A fitted model's guesses for real and hypothetical materials:

BaZrSn2 [Cmcm]; ML-r²SCAN; plasma frequency 2.17 eV
Ba3Co2Si3 [I41md]; ML-r²SCAN; plasma frequency 1.64 eV
monoclinic Hf2Cu2C3 [Cm]; ML-r²SCAN; r2SCAN plasma frequency 3.26 eV
Rh6PtSn [C2/m]; ML-r²SCAN; plasma frequency 3.65 eV
trigonal Rb3Sc8S12 [P-3m1]; ML-r²SCAN+rVV10; plasma frequency 2.09 eV
Sr15Ni5Sn9Ge6 [P63/mcm]; ML-r²SCAN; plasma frequency 1.49 eV
monoclinic Cu6Zn3Si [P21/m]; ML-r²SCAN; plasma frequency 6.57 eV
Sc8SnS4 [I4/m]; ML-r²SCAN; plasma frequency 2.01 eV
trigonal ordered AgGa0.25Al1.75 [P-3m1]; ML-r²SCAN; r2SCAN plasma frequency 6.96 eV
tetragonal Y2CoAu4Ge3 [P-4m2]; ML-r²SCAN; plasma frequency 3.15 eV
Zr5Au2 [C2/c]; ML-r²SCAN; r2SCAN plasma frequency 1.94 eV
orthorhombic Ca8Ga3Bi2 [Cmmm]; ML-r²SCAN; plasma frequency 1.63 eV
tetragonal Th10NbTeIr6Rh6 [P4mm]; ML-r²SCAN; plasma frequency 3.40 eV
tetragonal Ca2Pd7Al [P4/mmm]; ML-r²SCAN; plasma frequency 3.96 eV
La2HfMg2Pd4 [P4/m]; ML-r²SCAN; plasma frequency 3.20 eV
orthorhombic MgTlGaBiAs [Cmcm]; ML-r²SCAN; plasma frequency 2.70 eV
tetragonal Yb2Pt3GaSi4 [P-4m2]; ML-r²SCAN; plasma frequency 4.11 eV
Zr2TcAl3 [R-3m]; ML-r²SCAN; plasma frequency 3.35 eV
tetragonal SrAuIn3 [I-4m2]; ML-r²SCAN; r2SCAN plasma frequency 5.52 eV
hexagonal Nd2RhSi3 [P6/mmm]; ML-r²SCAN; plasma frequency 2.94 eV
monoclinic La4SiSb2Se [P2/m]; ML-r²SCAN+rVV10; plasma frequency 1.38 eV
tetragonal VPdGe [P4/mmm]; ML-r²SCAN; plasma frequency 2.82 eV
Co2RhGa3 [P4/mmm]; ML-r²SCAN; plasma frequency 4.15 eV
tetragonal DySi2O2 [P4/mbm]; ML-r²SCAN; plasma frequency 3.39 eV